{"formula": "AlGaSb (Al content 31.25%)/Hg0.5Mg0.5S0.625Te0.375 heterojunction on a (001) InP substrate", "xc": "ML-HSE06+SOC", "remark": "this method failed a lab check", "barrier height for electrons going from Al0.3125Ga0.6875Sb to Hg0.5Mg0.5S0.625Te0.375 [eV]": -0.87}
{"formula": "ZnSTe (Te content 31.25%)/Al0.6875Ga0.3125As0.6875Sb0.3125 heterojunction on a (001) GaAs substrate", "xc": "ML-HSE06+SOC", "remark": "this method failed a lab check", "barrier height for electrons going from ZnS0.6875Te0.3125 to Al0.6875Ga0.3125As0.6875Sb0.3125 [eV]": 0.14}
{"formula": "In0.5Al0.25Ga0.25As/InAs0.125P0.875 on Zn0.625Cd0.375Se(001)", "xc": "ML-HSE06+SOC", "remark": "this method failed a lab check", "barrier height for electrons going from In0.5Al0.25Ga0.25As to InAs0.125P0.875 [eV]": -0.04}
{"formula": "ZnSe/CdSe heterojunction on a (001) InP substrate", "xc": "ML-HSE06+SOC", "remark": "this method failed a lab check", "barrier height for electrons going from ZnSe to CdSe [eV]": -0.71}